However they are worded, all statements below give machine-learned estimates of the named method's results, not calculations or measurements. Some random noise has been added.

For interstitial Fe next to interstitial Mo in Cu2O (Pn-3m), the pair binding energy (neutral defects, > 0 is attractive) at the ML-hybrid DFT (HSE06) level of theory is 3.02 eV.
For cerium-site indium adjacent to cerium-site scandium (InCe–ScCe) in fluorite ceric oxide, the association energy (positive = bound) for neutral pair from neutral constituents expected from ML-hybrid DFT (HSE06) is 0.5 eV.
For a system consisting of a vacancy of B next to interstitial Cu in BN (F-43m), the ML-hybrid DFT (HSE06) binding energy (positive = bound) for neutral defects is 12.0 eV.
Entry for the Al_i–N_O complex in baddeleyite (zirconia): ML-hybrid DFT (HSE06) binding energy of the complex (positive means attraction) for neutral defects = about 3.8 eV.
Modelling the Au–Na complex (Au_{Zr}–Na_{Hf}) in monoclinic ordered Hf0.5Zr0.5O2 (Pc, an ordered alloy) with ML-hybrid DFT (HSE06), one finds that the binding energy Eb (energy released on pairing) for neutral defects is about 0.6 eV.
Our ML-hybrid DFT (HSE06) estimate of the pairing energy (positive = bound) for neutral defects for a complex of Cr at an interstitial site and an In vacancy (Cr_i–V_In) in CuAu-I ordered InGaAs2 (alloy with ordered site occupancy) is about 3.7 eV.
